Surrogate-model predictions for materials that may not exist

We ran ML-r2SCAN on largely disordered Pt3Zr on amorphous SiO2 (remark: a learned potential made the glass) and found that its unrelaxed work of separation is 1.7 J/m².